Rough figures, taken from calculations and perturbed at random

formula, symmetry, case, functional, remark, result
MgO, Fm-3m, vacancy on the O site, approximate HSE06, -, +1/0 level relative to the VBM 4.37 eV
anatase (TiO2), -, Y-on-Ti substitution as a nearest neighbour of Mg substituting for Ti, approximate HSE06, the host may rearrange around Mg_Ti–Y_Ti(+1); a lower state of Mg_Ti–Y_Ti(+1) may be missing; the host may rearrange around Mg_Ti–Y_Ti(0), transition level above valence band (+1/0) 0.91 eV
wurtzite GaN, P63mc, Fe on the Ga site next to a N vacancy, approximate HSE06, -, thermodynamic charge transition level (+3/+2) from the valence band -0.08 eV
monoclinic ZrO2, -, substitutional F on the O site and the F interstitial on neighbouring sites, approximate HSE06, F_O–F_i can rearrange into a lower defect, thermodynamic +1/0 level above the valence band 1.07 eV
bulk 2H-MoS2, -, Se substituting for S in the first coordination shell of a vacancy on the S sublattice, approximate HSE06, Se_S–v_S(-1) has its parts in two layers, energy of the 0/-1 transition above the valence band top 0.84 eV
"crystalline InGaZnO4, with Ga and Zn ordered in rows", -, interstitial O atom as a nearest neighbour of a single W atom replacing In, approximate HSE06, the host may rearrange around W_In–O_i(0), ε(+1/0) − E_V 2.34 eV
zinc-blende ZnSe, F-43m, nearest-neighbour pair of Li occupying one Zn site and a single H interstitial, approximate HSE06, -, E(0/-2) − E_VBM 2 eV
HfO2, Pca21, Mg on Hf's site next to a vacancy of O, approximate HSE06, the host may rearrange around Mg_Hf–v_O(+2), energy of the +2/0 transition above the valence band top 0.9 eV
4H-SiC, -, single C interstitial in the first coordination shell of substitutional Ti on the Si site, approximate HSE06, -, energy of the 0/-1 transition above the valence band top 2.34 eV
β-Ga2O3, C2/m, Sn_Ga-O_i complex, approximate HSE06, Sn_Ga–O_i(+1) is lower with its parts further apart, +1/-1 ionization level above the VBM 2.58 eV
wurtzite AlN, -, Fe on Al's site, approximate HSE06, -, ε(+1/0) referenced to the valence band edge 0.12 eV
"zircon, ZrSiO4", -, La_Zr substitution paired with lanthanum on the zirconium site, approximate HSE06, -, ε(+2/0) above the valence band maximum 0.12 eV